Machine-learning estimates, not calculations

## tetragonal rutile SnO2, Co_i interstitial paired with a K interstitial
ML-HSE06 results
energy released by the reaction Co_i(+2) + K_i(+1) → Co_i–K_i(+3): -0.61 eV

## A-La2O3, C on O's site next to a vacancy of La
estimated HSE06 results
reaction energy gain for C_O(-2) + v_La(-3) → C_O–v_La(-5): -0.99 eV

## hexagonal GaN, nearest-neighbour pair of the Si-on-Ga substitution and Cu on the Ga sublattice
estimated HSE06 results
pair binding energy at total charge -1: 1.02 eV

## silicon, Pd on Si's site next to Se on Si's site
ML-predicted HSE06 results
binding energy in the neutral charge state: 1.53 eV

## monoclinic ZrO2 (P21/c), nearest-neighbour configuration of the K_i defect and a single C atom replacing O
ML-estimated HSE06 results
binding energy of the pair in charge state +7: -0.65 eV

## Sc2O3 (Ia-3), Ni interstitial with charge +1, bixbyite
surrogate r2SCAN results
migration barrier: 1.02 eV

## c-In2O3, Na_In-Si_In complex
surrogate HSE06 results
binding energy for E_F pinned at the conduction band's bottom: 1.17 eV

## zinc-blende ZnSe, nearest-neighbour configuration of the Se vacancy and the Fe_Zn substitutional defect
surrogate HSE06 results
energy released by the reaction Fe_Zn(0) + v_Se(0) → Fe_Zn–v_Se(0): 0.46 eV

## cubic GaAs, nitrogen on the arsenic site paired with a Na_i interstitial
ML-predicted HSE06 results
binding energy (positive if they attract) (Fermi level at the conduction band's bottom): 0.13 eV

## Hf0.5Zr0.5O2 in hafnia's polar orthorhombic form, with Hf and Zr in alternate (001) planes, interstitial C atom and Ge at a site normally held by Hf side by side
surrogate HSE06 results
remark: shallow levels aren't counted
transition level above valence band (+4/+2): 2.82 eV

## o-HfO2 (Pca21), B_Hf substitutional defect and a single C interstitial on neighbouring sites
ML-predicted HSE06 results
remark: shallow levels aren't counted
transition level above valence band (-1/-3): 4.23 eV

## alpha-quartz SiO2, Li at an interstitial site adjacent to As substituting for Si
ML-HSE06 results
remark: shallow levels aren't counted
0/-2 thermodynamic level below the CBM: 0.49 eV

## wurtzite BeO, substitutional Re on the Be sublattice next to S replacing an O atom
estimated HSE06 results
neutral-state association energy: 0.94 eV

## tetragonal SrTiO3 (I4/mcm), P on Sr's site next to Sb on Ti's site
ML-estimated HSE06 results
energy released by the reaction P_Sr(+3) + Sb_Ti(+1) → P_Sr–Sb_Ti(+4): 0.04 eV

## wurtzite ZnO, single C atom replacing O as a nearest neighbour of the Ca-on-Zn substitution
ML-predicted HSE06 results
binding energy for C_O(+2) + Ca_Zn(0) → C_O–Ca_Zn(+2): 0.31 eV

## tetragonal GeO2, substitutional Nb on the Ge sublattice next to Ta at a Ge site
estimated HSE06 results
binding energy evaluated at the conduction band's bottom: 0.03 eV